Estimated by a model fitted to DFT

We ran ML-estimated HSE06 on the F_Ge-Cu_i pair in germanium and found that its defect-pair binding energy for F_Ge(-1) + Cu_i(+1) + e⁻ → F_Ge–Cu_i(-1) is 1.21 eV.
We ran ML-estimated HSE06 on nitrogen replacing an oxygen atom next to a cobalt interstitial in HfZrO4 (Pc) (an ordered alloy) and found that its binding energy (positive if they attract) (Fermi level at the host's own trapped hole's level) is -2.71 eV.
When C on O's site next to Sc on Ce's site in ceria (CeO2) (Fm-3m) is calculated with estimated HSE06, the binding energy (positive if they attract) (C_O(0) + Sc_Ce(-1) → C_O–Sc_Ce(-1)) is 0.77 eV.
When a nearest-neighbor pair of Y replacing a Zr atom and W at a Zr site in monoclinic ZrO2 is calculated with ML-HSE06, the binding energy (positive if they attract) (Fermi level at mid-gap) is 0.58 eV.
We ran ML-estimated HSE06 on one C atom in place of a host Al atom paired with substitutional Ca on the Al site at nearest-neighbour distance in 2H-AlN and found that its charge-conserving binding energy for C_Al(-1) + Ca_Al(-1) → C_Al–Ca_Al(-2) is 0.34 eV.
When Ge replacing a Ga atom paired with an extra, interstitial N atom in InGaZnO4 (P2/m) (an ordered alloy) is calculated with ML-estimated HSE06, the charge-neutral pair binding energy is 1.19 eV.
We ran ML-estimated HSE06 on the Te_O-V_Ga complex in β-Ga2O3 and found that its charge-neutral pair binding energy is 4.99 eV.
We ran surrogate HSE06 on the As_B-Be_B pair in bulk hexagonal BN and found that its fixed-charge binding energy (q = +1) is 2.02 eV.